Values estimated by a neural network for possibly hypothetical materials (not calculations).

Q: What does an ML model of a learned potential give for a-Al14.1La14.1Si13.2O38.7N19.9?
A: The ρ_mass is 4.35 g/cc.